Neural-network predictions for real and hypothetical materials (not calculations):

(001) tetragonal NiRuY2Ge2 surface (P-4m2) by ML-r²SCAN => workfunction 2.55 eV
(001) orthorhombic Au4Nd3LaBa surface (Pmmn) by ML-r²SCAN => workfunction 2.13 eV
(01-15) rhombohedral Sn3Al2N4 surface (R3m) by ML-r²SCAN+rVV10 => workfunction 4.34 eV
(101) triclinic MoTe2Se surface (P-1) by ML-r²SCAN => workfunction 4.70 eV